Estimated by a model fitted to DFT

Compound & Theory & Remark & Result \\
\hline
Pmmn Cu3Sn(001) on R-3m NaN3(01-12) & estimated r2SCAN+rVV10 & this method failed a lab check: work of separation & work of separation per unit area 0.37 J m-2 \\
bct In(001) grown on rhombohedral MgCN$_2$(01$\bar{1}$2) & estimated r2SCAN+rVV10 & this method failed a lab check: work of separation & work of separation per unit area 0.34 J m-2 \\
hexagonal WB$_2$(0001) grown on cubic Laves phase PrMg$_2$(111) & estimated r2SCAN+rVV10 & - & work of separation per unit area 3.47 J m-2 \\
trigonal IrGe$_4$(0001) grown on cubic Mg$_2$Sn(111) & estimated r2SCAN+rVV10 & this method failed a lab check: work of separation & work of separation per unit area 1.34 J m-2 \\
Fd-3m YPt2(110) on Fd-3m Bi2Sn2O7(110) & estimated r2SCAN+rVV10 & this method failed a lab check: work of separation & work of separation per unit area 2.12 J m-2 \\
Fm-3m Au(110) on P2/c ZnWO4(110) & estimated r2SCAN+rVV10 & this method failed a lab check: work of separation & work of separation per unit area 0.81 J m-2 \\
Pm-3m MgPd(111) on I4/m Ga2Te5(101) & estimated r2SCAN+rVV10 & this method failed a lab check: work of separation & work of separation per unit area 1.8 J m-2 \\
Ce(111)/LaPO$_4$(001) & estimated r2SCAN+rVV10 & this method failed a lab check: a work of adhesion's change between two substrates & interface separation energy 1.25 J m-2 \\
B2 TmTl(100) grown on layered perovskite Ca$_3$Ti$_2$O$_7$(100) & estimated r2SCAN+rVV10 & this method failed a lab check: work of separation & work of separation per unit area 2.22 J m-2 \\
P3121 GeO2(10-11) on R-3m RbTmO2(10-14) & estimated r2SCAN+rVV10 & - & work of separation per unit area 1.3 J m-2 \\
full-Heusler Co$_2$FeAl(111) grown on TiO$_2$(101) (P4$_2$/mnm) & estimated r2SCAN+rVV10 & this method failed a lab check: work of separation & work of separation per unit area 1.92 J m-2 \\
Pm-3m CoAl(110) on I4/mcm Mo5Ge3(110) & estimated r2SCAN+rVV10 & - & work of separation per unit area 3.67 J m-2 \\